{"formula": "Sr3Mn2IrPdO12", "sg": "P-62m, no. 189", "xc": "ML-DFT (r2SCAN)", "magnetic energy difference ΔE = E_other − EFM (lowest-energy other order) [meV per magnetic atom]": -41}
{"formula": "LiBa7V15AsO32", "sg": "Cm", "xc": "ML-hybrid DFT (HSE06)", "magnetic energy difference ΔE = E_other − EFM (lowest-energy other order) [meV per magnetic atom]": -15}